Within ML-r2SCAN+rVV10, Nb2Ni2MoS4 in No. 8 is found to have a states at Fermi level of 0.24 per eV per atom.
Sr4Ga3CuTe4Pd7 in No. 160 was studied in ML-r²SCAN, where its states at Fermi level equals 0.33 per eV per atom.
Ni4GaGe3 in No. 229 was studied in ML-r²SCAN, where its states at Fermi level equals 0.40 per eV per atom.
HfSiSe in No. 129 was studied in ML-r²SCAN, where its states at Fermi level equals 0.14 per eV per atom.
Ca3Nb6Zn2Pd4 in No. 38 was studied in ML-r²SCAN, where its states at Fermi level equals 0.7 per eV per atom.
Within ML-r²SCAN, Rh8PdPt3Cr4O32 in P2 is found to have a states at Fermi level of 0.28 per eV per atom.
Within ML-r²SCAN, ScNi2As8 in No. 225 is found to have a states at Fermi level of 0.46 per eV per atom.
Within ML-r²SCAN, Mn5Al2In4Pt in No. 216 is found to have a states at Fermi level of 0.44 per eV per atom.
Nb21P3C2N14 in No. 148 was studied in ML-r²SCAN, where its states at Fermi level equals 0.40 per eV per atom.
Within ML-GGA-PBEsol, MgV2LiN2 in No. 186 is found to have a states at Fermi level of 0.48 per eV per atom.
Ca2FeNiB2 in No. 115 was studied in ML-r²SCAN, where its states at Fermi level equals 0.38 per eV per atom.
La2RuAu in No. 38 was studied in ML-r²SCAN, where its states at Fermi level equals 0.56 per eV per atom.